compound, space group, theory, A^U
MnNbAl, Imma, ML-DFT (r2SCAN), 0.053